formula; space group; system; method; remark; result
hexagonal Cs3Al2Cl9(10-10) surface; P6_3/mmc, No. 194; from the bulk band edges; ML-HSE06; -; ionization potential 7.35 eV
amorphous Ti54Te31Al15 oxide; -; -; ML-r2SCAN; a learned potential made the glass; dielectric constant κ (static) 21.6
Sr2Ag5Zn5; Pmmm; -; ML-r2SCAN; -; modulus of elasticity in shear 27.6 GPa
monoclinic AgTaS3; P2_1/m, No. 11; -; ML-HSE06; -; electronic contribution to the dielectric constant 9.8